monoclinic K₂MgSiS₄ in C2
functional: ML-r²SCAN+rVV10
isotopically pure average lattice thermal conductivity at 300 K (r2SCAN, BTE): 0.92 W/(m·K)

amorphous SiO₂-Sc₂O₃-Y₂O₃ (molar ratio 88.9:7.2:3.9)
functional: ML-r²SCAN
remark: a learned potential made the glass
estimated electronic band gap taking tail states into account: 4.62 eV

monoclinic Al₄Si₉Mo₁₂Rh in C2/m
functional: ML-r²SCAN
modulus of rigidity (G): 131 GPa

SrZnF₄ (001) (I4₁/a) covered by Cr (110) (Im3̄m)
functional: ML-r²SCAN+rVV10 with HSE06 band edges
remark: this method failed a lab check
electron barrier height: 1.69 eV

amorphous B₂O₃-CaO-Al₂O₃-Ta₂O₅ (molar ratio 27:41.3:17.5:14.3)
functional: ML-r²SCAN+rVV10
remark: a learned potential made the glass
E: 75 GPa

MoO₃ (100) (Pnma)/Cu₂ZnGeTe₄ (001) (I4̄) interface
functional: ML-r²SCAN+rVV10
remark: this method failed a lab check
W_sep: 0.39 J/m^2

monoclinic Ag₃VO₄
functional: ML-r²SCAN
remark: without LO-TO splitting
highest Γ-point phonon frequency: 822 cm^-1

monolayer SnS/TaC (100) interface
functional: ML-r²SCAN+rVV10
ideal work of separation (unrelaxed): 0.83 J/m^2

Cd (0001) deposited on BaSO₄ (001) (baryte type)
functional: ML-r²SCAN+rVV10 with HSE06 band edges
electron barrier height: 3.79 eV

C7H7Cl5Ru in P-1, C on H's site, in the growth that favours it most
functional: ML-r²SCAN+rVV10 with HSE06 band edges
remark: further charges may be stable
ΔH_f (E_F = E_VBM + E_g/2): 1.36 eV

monoclinic PtONH in C2/m
functional: ML-r²SCAN+rVV10, quasi-harmonic to first order
α_V/3 at 300 K (r2SCAN): 6.3 ppm/°C

amorphous Al39Ta38Sc15Ti8 oxynitride with 28% N
functional: an ML model of a learned potential
mass density (ρ): 5.53 g/cm3